Formula & Symmetry & Case & Theory & Remark & Charge-state transition level (+1/0) referenced to the VBM [eV] \\
\hline
tetragonal Mg$_2$TeF$_2$ & I4/mmm & point defect F$_{\mathrm{Te}}$ & ML-HSE06 & further charges may be stable & 1.94 \\
monoclinic CaNbO$_4$ & P2$_1$/c & point defect F$_{\mathrm{O}}$ & ML-r2SCAN with HSE06 band edges & further charges may be stable & 2.10 \\
monoclinic Zn$_3$Ga$_2$Sn$_2$SiN$_8$ & P2/m & point defect B$_{\mathrm{Si}}$ & ML-HSE06 & further charges may be stable & 0.21 \\
PdF2-type ZnF$_2$ & - & point defect Al$_{\mathrm{Zn}}$ & ML-HSE06 & further charges may be stable & 6.05 \\
rhombohedral Ba$_2$Hf$_7$O$_{16}$ & R$\bar{3}$ & point defect v$_{\mathrm{Ba}}$ & ML-HSE06 & further charges may be stable & 1.21 \\
tetragonal CdZn$_4$O$_5$ & I$\bar{4}$m2 & point defect N$_{\mathrm{O}}$ & ML-r2SCAN with HSE06 band edges & further charges may be stable & 0.51 \\
orthorhombic Al$_2$TiO$_5$ & Cmcm & point defect Si$_{\mathrm{Al}}$ & ML-r2SCAN with HSE06 band edges & further charges may be stable & 3.86 \\
orthorhombic Ag$_3$NbSe$_2$S$_2$ & Cmm2 & point defect F$_{\mathrm{Se}}$ & ML-HSE06 & further charges may be stable & 1.23 \\
tetragonal ZnGeP$_2$ & I$\bar{4}$2d & point defect P$_{\mathrm{Zn}}$ & ML-r2SCAN with HSE06 band edges & further charges may be stable & 1.14 \\
monoclinic LaSbO$_4$ & P2$_1$/c & point defect O$_{\mathrm{i}}$ & ML-r2SCAN with HSE06 band edges & further charges may be stable & 1.19 \\
cubic Dy$_2$O$_3$ & - & point defect Cl$_{\mathrm{O}}$ & ML-DD-RSH-CAM & further charges may be stable; 4f levels left out & 5.96 \\
tetragonal RaZrN$_2$ & P4/nmm & point defect Zr$_{\mathrm{i}}$ & ML-HSE06 & further charges may be stable & 2.09 \\
rhombohedral Mg$_3$TeO$_6$ & R$\bar{3}$ & point defect S$_{\mathrm{O}}$ & ML-HSE06 & further charges may be stable & 1.89 \\
monoclinic BaSrTaGaO$_6$ & C2 & point defect Li$_{\mathrm{Sr}}$ & ML-r2SCAN with HSE06 band edges & further charges may be stable & 0.62 \\
SiS2 & P63mc & Si vacancy & ML-r2SCAN+rVV10 with HSE06 band edges & further charges may be stable & 0.55 \\
monoclinic Ca$_4$Nb$_2$O$_9$ & P2$_1$/c & point defect Ni$_{\mathrm{Ca}}$ & ML-r2SCAN with HSE06 band edges & further charges may be stable & 1.65 \\